Compound  Space group  Method  Remark  Estimated bandgap energy [eV]
Ba$_2$NdMg$_2$CuTe$_6$  No. 63  ML-DFT-HSE06  4f levels left out  1.44
PtCrO$_4$  No. 15  ML-DFT-HSE06  -  1.98
Zn$_8$SnS$_8$Cl$_4$  No. 173  ML-DFT-HSE06  -  2.84
Cs$_4$MoS$_5$  No. 4  ML-GW (G₀W₀@HSE06)  -  1.98
Cs3BeBr5  R3c  ML-DFT-HSE06  -  5.54
Li$_2$YBiO$_6$  No. 13  ML-DFT-HSE06  -  2.96
Cs$_2$HgSiTe$_4$  No. 2  ML-DFT-HSE06  -  1.95
LiMg$_4$Ti$_5$AuO$_{17}$  No. 2  ML-DFT-HSE06  -  3.15